1. monoclinic intermetallic NiCu2Al2 (space group C2/c), (10-1) slab: ML-DFT (r2SCAN) work function 4.51 eV
2. hexagonal Re (space group P63/mmc), single cobalt impurity atom: ML-DFT (r2SCAN) heat of solution ΔH_sol from the pure element 0.26 eV
3. ThTe(110) contact on LuNiSb(110): ML-r²SCAN+rVV10 with HSE06 band edges (remark: this method failed a lab check) Schottky barrier to the conduction band 0.19 eV
4. Be4PN7 (space group P-62m): ML-DFT (r2SCAN) CBM effective mass 0.60 m0
5. orthorhombic Zn2K4GeSi (space group Amm2), interstitial silicon (Si_i) diffusion, ion charge: 2, path: the easiest: ML-HSE06 on a learned potential's paths migration energy 0.64 eV
6. cubic intermetallic GdMo13 (space group Fm-3c), (110) slab: ML-DFT (r2SCAN) work function 4.15 eV
7. cubic platinum boride Pt2B (space group Pa-3): ML-DFT (r2SCAN) estimated energy band gap 0.00 eV
8. 1L-WSe2/Re(0001) interface: ML-r²SCAN+rVV10 unrelaxed work of adhesion 1.17 J m-2
9. Ba5ZnAl5 (space group P-6m2): ML-hybrid DFT (HSE06) estimated energy band gap 0.00 eV
10. CsSc5Hf2Te12 (space group C2/m): ML-r²SCAN+rVV10 estimated energy band gap 0.55 eV
11. ThRh3C (space group Pm-3m), (111) surface: ML-r²SCAN+rVV10 surface energy γ 1.77 J m-2
12. crystalline AlN on amorphous HfO2 with 4.5 O/nm² between them: ML-DFT (r2SCAN) (remark: a learned potential made the glass; this method failed a lab check) effective workfunction Φ_eff 4.19 eV
13. rhombohedral barium ruthenium oxide BaRu16O44 (space group R-3): ML-DFT (r2SCAN) B_0 90 GPa
14. cubic cobalt rhodium selenide CoRh2Se4 (space group Fd-3m): ML-DFT (r2SCAN) modulus of rigidity 41.5 GPa
15. 1L-InSe/ZrSiTe interface: ML-r²SCAN+rVV10 with HSE06 band edges (remark: this method failed a lab check) Schottky barrier to the conduction band 0.86 eV
16. monoclinic Zn3AsON3 (space group Cm), (312) slab, from the bulk band edges: ML-hybrid DFT (HSE06) ionization energy 6.45 eV
17. Bi4SnTe7 (space group P-3m1): ML-r²SCAN+rVV10 (remark: without LO-TO splitting) highest-frequency Γ mode without LO–TO splitting 146 1/cm
18. amorphous Ni38Ge34Zn28 oxide: ML-DFT (r2SCAN) (remark: a learned potential made the glass) zero-frequency dielectric constant 10.9
19. trigonal GeSiO4 (space group P3121), chlorine on the oxygen site, under the most favorable growth conditions for the defect: ML-r²SCAN with HSE06 band edges (remark: further charges may be stable) defect formation energy with E_F halfway between the VBM and CBM 1.53 eV
20. trigonal Te5Ru36N5 (space group P-31m): ML-hybrid DFT (HSE06) estimated energy band gap 0.00 eV
21. Pnma SrHfO3(010) on Fm-3m CaO(100): ML-r²SCAN+rVV10 (remark: this method failed a lab check) work of separation per unit area 1.77 J m-2
22. cubic intermetallic AcAg2Cd (space group Fm-3m): ML-DFT (r2SCAN) plasma energy ħω_p 5.16 eV
23. tetragonal intermetallic InNi10Pt15Au2 (space group I4/mmm), (112) slab: ML-DFT (r2SCAN) surface energy γ 1.80 J m-2
24. Cmce Bi2TeO6(110) on I23 Bi12GeO20(110): ML-r²SCAN+rVV10 with HSE06 band edges VBO (Bi2TeO6 relative to Bi12GeO20) -0.65 eV